compound & symmetry & theory & predicted bandgap energy [eV] \\
\hline
Ba$_{2}$Cu$_{2}$PuS$_{5}$ & C2/m, No. 12 & ML-HSE06 hybrid DFT & 0.86 \\
Zr$_{4}$SnGeC$_{2}$ & P$\bar{6}$m2, No. 187 & ML-HSE06 hybrid DFT & 0.00 \\